ML-r2SCAN predicts that Y5Pd2Al [Pm-3m] has a ΔHf of -0.53 eV per atom.